Calculated results with some random noise added

At the approximate HSE06 level, silicon on the hafnium site next to a boron-for-silicon substitution (Si_Hf–B_Si) in zircon-type HfSiO4 shows a (2−/−) thermodynamic transition level above the valence band edge of 6.55 eV. At the approximate HSE06 level, a nickel interstitial next to a substitutional antimony impurity (Ni_i–Sb_Si) in diamond cubic Si shows a pair binding energy (Fermi energy at mid-gap, > 0 is attractive) of -0.07 eV. According to approximate HSE06, In migration by the interstitial mechanism in AlN (P63mc) (wurtzite, charge +1) (remark: r2SCAN's barrier changed by +0.47 eV from the smaller supercell to the larger, so it may not be converged in the cell's size) has an E_mig within the (0 0 1) plane of 0.67 eV. According to approximate HSE06, a tin-for-gallium substitution next to a carbon-for-oxygen substitution (Sn_Ga–C_O) in monoclinic Ga2O3 has a pair binding energy ((C_O-Sn_Ga)^{•} formed from C_O^{×} + Sn_Ga^{•}, > 0 is attractive) of 0.34 eV.